compound	symmetry	theory	width of the hyperbolic region [eV]
Ba₂TeSn₃	#69	ML-r2SCAN+rVV10	0.00
Mn2Zr3Zn2	R3	ML-DFT (r2SCAN)	0.00
Ga₁₂Cu₂Sn₆Pd₆Au	#139	ML-DFT (r2SCAN)	0.00
CaZr3S6	P-31c	ML-DFT (r2SCAN)	0.81
Tb₂GaLa	#166	ML-DFT (r2SCAN)	0.00
PdAl₄Ge	#141	ML-DFT (r2SCAN)	0.00
RuPdSi2	Cm	ML-DFT (r2SCAN)	0.00
Bi4RhGe	C2/c	ML-DFT (r2SCAN)	0.00
SrRh	#62	ML-DFT (r2SCAN)	0.02
Sr₃Rh₂Sn₄	#123	ML-DFT (r2SCAN)	0.00
TiAs₂	#62	ML-DFT (r2SCAN)	0.00
La2Au6SiB	P1	ML-DFT (r2SCAN)	0.00
BaFeSn	Imm2	ML-DFT (r2SCAN)	0.00
NbAlCoCu2Te8Pd	P4mm	ML-DFT (r2SCAN)	0.00
Ni2Te4RuRh4W3	Pmm2	ML-DFT (r2SCAN)	0.00
CaFe₄B	#191	ML-DFT (r2SCAN)	0.00